# Output of a DFT surrogate (not calculations)

* amorphous As61Y39 oxynitride with 16% N: ML-r²SCAN (remark: a learned potential made the glass) form. energy -2.39 eV per atom
* glassy gallium-arsenic-antimony-sulfur (7 at.% Ga, 41 at.% As, 24 at.% Sb and 28 at.% S): ML-r2SCAN+D3 (remark: a learned potential made the glass) form. energy -0.09 eV per atom